ML-r2SCAN with HSE06 band edges gives a substitutional carbon impurity at the oxygen site in YbSbO4 (space group P21/c) (remark: further charges may be stable) a donor level (+/0) above E_v of 2.6 eV.

ML-r2SCAN with HSE06 band edges gives the fluorine vacancy in ordered Ba0.25Sr0.75F2 (space group Pm-3m) (remark: further charges may be stable) a donor level (+/0) above E_v of 7.1 eV.

ML-HSE06 predicts that a substitutional silicon impurity at the gallium site in ordered In0.25Ga0.75N (space group Cm) (remark: further charges may be stable) has a donor level (+/0) above E_v of 2.1 eV.

ML-HSE06 predicts that the oxygen vacancy in Gd2CrSiO8 (space group I-4m2) (remark: further charges may be stable) has a donor level (+/0) above E_v of 2.8 eV.

ML-DD-RSH-CAM predicts that a substitutional lanthanum impurity at the strontium site in Sr2MgBiSb (space group Cmc21) (remark: further charges may be stable) has a donor level (+/0) above E_v of 1.3 eV.

ML-HSE06 predicts that an aluminum-on-zinc antisite defect in ZnAl2Se2O2 (space group Immm) (remark: further charges may be stable) has a donor level (+/0) above E_v of 2.7 eV.

ML-HSE06 predicts that a substitutional fluorine impurity at the oxygen site in Ag2MgHfO4 (space group I-4) (remark: further charges may be stable) has a donor level (+/0) above E_v of 2.3 eV.

ML-r2SCAN with HSE06 band edges predicts that a substitutional vanadium impurity at the magnesium site in BaMg(GeO3)2 (space group R-3c) (remark: further charges may be stable) has a donor level (+/0) above E_v of 3.6 eV.

ML-r2SCAN with HSE06 band edges gives Ge on Ga's site in GaTaO4 (space group P2/c) (remark: further charges may be stable) a donor level (+/0) above E_v of 4.6 eV.

ML-HSE06 gives Fe on Cu's site in Tb3CuSiSe7 (space group P63) (remark: further charges may be stable; 4f levels left out) a donor level (+/0) above E_v of 1.5 eV.

ML-HSE06 gives interstitial N in Th5Be3Cd2N10 (space group P1) (remark: further charges may be stable) a donor level (+/0) above E_v of 0.8 eV.

ML-HSE06 gives a substitutional indium impurity at the cadmium site in ordered Mg0.4Cd0.6Se (space group I-4m2) (remark: further charges may be stable) a donor level (+/0) above E_v of 2.2 eV.

ML-r2SCAN with HSE06 band edges predicts that a gallium self-interstitial in gallium(III) nitride (space group P63mc) (remark: further charges may be stable) has a donor level (+/0) above E_v of 3.2 eV.

ML-HSE06 predicts that hydrogen in an interstitial position in Li4WO5 (space group P-1) (remark: further charges may be stable) has a donor level (+/0) above E_v of 4.0 eV.

ML-r2SCAN with HSE06 band edges gives Nd on Ca's site in CaAgSb (space group Pnma) (remark: further charges may be stable; 4f levels left out) a donor level (+/0) above E_v of 0.4 eV.

ML-HSE06 predicts that a substitutional aluminum impurity at the zinc site in Ag2ZnSiS4 (space group Pc) (remark: further charges may be stable) has a donor level (+/0) above E_v of 2.9 eV.

ML-r2SCAN with HSE06 band edges predicts that a substitutional nitrogen impurity at the germanium site in ordered Ge0.125Si0.875 (space group P-43m) (remark: further charges may be stable) has a donor level (+/0) above E_v of 0.3 eV.

ML-DD-RSH-CAM gives a substitutional germanium impurity at the indium site in ZnInAsTe (space group R3m) (remark: further charges may be stable) a donor level (+/0) above E_v of 1.1 eV.

ML-r2SCAN with HSE06 band edges predicts that Sm on Ca's site in CaCo2O4 (space group Pnma) (remark: further charges may be stable; 4f levels left out) has a donor level (+/0) above E_v of 2.5 eV.

ML-r2SCAN+rVV10 with HSE06 band edges predicts that a lanthanum-on-barium antisite defect in BaLaSbTe (space group R3m) (remark: further charges may be stable) has a donor level (+/0) above E_v of 0.9 eV.

ML-r2SCAN with HSE06 band edges predicts that a substitutional magnesium impurity at the scandium site in scandium disilicate (space group C2/m) (remark: further charges may be stable) has a donor level (+/0) above E_v of 0.4 eV.

ML-HSE06 predicts that a substitutional praseodymium impurity at the magnesium site in Mg2PN3 (space group Cmc21) (remark: further charges may be stable; 4f levels left out) has a donor level (+/0) above E_v of 4.1 eV.

ML-HSE06 gives a phosphorus self-interstitial in Ca3AlP3 (space group Pnma) (remark: further charges may be stable) a donor level (+/0) above E_v of 0.8 eV.

ML-r2SCAN with HSE06 band edges gives an oxygen self-interstitial in zirconium diphosphate (space group Pa-3) (remark: further charges may be stable) a donor level (+/0) above E_v of 1.7 eV.